* trigonal SrPdTeO6 (P-31c, trigonal): ML-hybrid DFT (HSE06) predicted band gap 3.6 eV
* monoclinic Sr2(TaO4)F (C2/c, monoclinic): ML-hybrid DFT (HSE06) predicted band gap 6.0 eV
* triclinic Ca8Mg16Zn7CdSe32 (P-1, triclinic): ML-HSE06 with spin-orbit coupling predicted band gap 2.8 eV
* rhombohedral YZrZn17 (R3m, rhombohedral): ML-hybrid DFT (HSE06) predicted band gap 0.0 eV
* monoclinic Mg4Ga3CuTe4S3 (P2_1, monoclinic): ML-DD-RSH-CAM with spin-orbit coupling predicted band gap 2.2 eV
* tetragonal Ba2CuRuO6 (I4/mmm, tetragonal): ML-hybrid DFT (HSE06) predicted band gap 0.3 eV
* monoclinic Tl2Te5 (Cc, monoclinic): ML-QSGW predicted band gap 0.9 eV
* KZnF3 (P63/mmc): ML-hybrid DFT (HSE06) predicted band gap 6.7 eV
* Ca2Mg3ZnNiS7 (R-3m): ML-hybrid DFT (HSE06) predicted band gap 2.9 eV
* monoclinic Na4Al2Se5 (C2/c, monoclinic): ML-hybrid DFT (HSE06) predicted band gap 3.5 eV
* AlCN2 (I-42d): an ML model of an optimally tuned hybrid with spin-orbit coupling predicted band gap 5.1 eV
* monoclinic PbCd15Nb32O96 (C2, monoclinic): ML-hybrid DFT (HSE06) predicted band gap 3.8 eV
* monoclinic ytterbium orthoniobate: ML-hybrid DFT (HSE06) predicted band gap 4.6 eV
* BaSr2V2O8 (R-3m): ML-hybrid DFT (HSE06) predicted band gap 5.4 eV
* C10H10CuN2O6P2 (P-1): ML-hybrid DFT (HSE06) predicted band gap 3.7 eV
* CuZnAlTe3 (Cm): ML-HSE06 with spin-orbit coupling predicted band gap 1.6 eV
* RaCa6Sc3Sb3O19 (P-1): ML-hybrid DFT (HSE06) predicted band gap 5.5 eV
* trigonal dilithium hexafluorozirconate: ML-QSGW predicted band gap 11.0 eV
* orthorhombic AsCuSe (Pca2_1, orthorhombic): ML-GW (G0W0@r2SCAN) predicted band gap 0.5 eV
* Sn2SeS (Pmc21): ML-hybrid DFT (HSE06) predicted band gap 1.1 eV
* triclinic TlCd2AlO2(OH)4F2 (P1, triclinic): ML-HSE06+D3 predicted band gap 3.0 eV
* rhombohedral BaAlBO4 (R3, rhombohedral): ML-hybrid DFT (HSE06) predicted band gap 6.0 eV
* Zn2Ge3O8 (P63mc): ML-hybrid DFT (HSE06) predicted band gap 4.0 eV
* La4Si3 (I-43d): ML-hybrid DFT (HSE06) predicted band gap 0.0 eV